hexagonal SrPd5 (0001)/cubic CrN (100) stack; ML-r²SCAN+rVV10 (remark: this method failed a lab check); interfacial work of separation: 2.3 J m⁻²
BaTa3InN2 (P4/nmm); ML-DFT-r2SCAN; E_f: -0.8 eV/atom
tetragonal PtS (100)/monoclinic PbTi3O7 (001); ML-r²SCAN+rVV10 with HSE06 band edges; valence-band edge of PtS above that of PbTi3O7: 1.6 eV
cubic TiN (100) deposited on cubic Cs2GeF6 (111), lattice match 4; ML-r²SCAN+rVV10 with HSE06 band edges (remark: this method failed a lab check); electron injection barrier: 0.8 eV
monoclinic SrAgVO4 (P21/m), Sb on the O site, defect formation energy minimized over growth conditions; ML-r²SCAN with HSE06 band edges (remark: further charges may be stable); energy of defect formation with the Fermi level at the gap centre: 5.1 eV
Mg6Zn6In (Immm); ML-DFT-r2SCAN; predicted energy band gap: 0.0 eV
tetragonal Mo5Si3 (110)/rock-salt NaH (100) stack; ML-r²SCAN+rVV10 (remark: this method failed a lab check); interfacial work of separation: 1.1 J m⁻²
non-crystalline HfO2–La2O3–Al2O3 (85.7 mol% HfO2, 8.6 mol% La2O3, 5.7 mol% Al2O3); ML-r²SCAN+rVV10 (remark: a learned potential made the glass); E_form: -3.7 eV/atom
orthorhombic Li3Ti2O5 (Immm); ML-r²SCAN+U; free-carrier plasma frequency: 2.2 eV
BiAlO3/SrTiO3 on SrTiO3(001); an ML model of a dielectric-dependent hybrid with spin–orbit coupling (remark: this method failed a lab check); valence-band edge of BiAlO3 above that of SrTiO3: 0.4 eV
(010) orthorhombic Rb2HfSe3 surface (Pnma); ML-r²SCAN+rVV10; ionisation energy: 3.8 eV
crystalline Ta3NbN4 gate electrode on amorphous Al2O3; ML-DFT-r2SCAN (remark: a learned potential made the glass; this method failed a lab check); metal gate effective work function: 5.0 eV